Ga2 Ge2 Ho1 (P-3m1) by ML-r²SCAN => imaginary part of the dielectric function at 633 nm 22.5
Ni1 Pd3 Zn3 (Cmmm) by ML-r²SCAN => imaginary part of the dielectric function at 633 nm 17.4